Estimated by a model fitted to DFT

1. R-3m Ti5Al2C3(0001) on Cmcm CaAg(001): ML-predicted r2SCAN+rVV10 work of separation 2.2 J/m^2
2. film of cubic Pd(100) on cubic Bi$_4$Si$_3$O$_{12}$(100): ML-predicted r2SCAN+rVV10 (remark: this method failed a lab check: work of separation) work of separation 1.3 J/m^2
3. Mo(110) on Re-ended ReB2(0001) (rhenium diboride structure): ML-predicted r2SCAN+rVV10 (remark: this method has passed no lab check, and failed one on pairs that react) work of separation 6.5 J/m^2
4. film of trigonal V$_6$C$_5$(0001) on cubic Mg$_3$NF$_3$(100): ML-predicted r2SCAN+rVV10 (remark: this method failed a lab check: work of separation) work of separation 1.2 J/m^2